Properties predicted by machine learning for materials that may not exist (not simulated directly)

Calculations on a film of YGa on InP(110) with ML-r2SCAN with HSE06 band edges (remark: this method failed a lab check) yield an n-type SBH of 0.13 eV.

Calculations on substitutional hydrogen on the oxygen site in hexagonal BaO (space group P63/mmc) with ML-r2SCAN with HSE06 band edges (remark: further charges may be stable) yield an ε(+1/0) − E_v of 3.38 eV.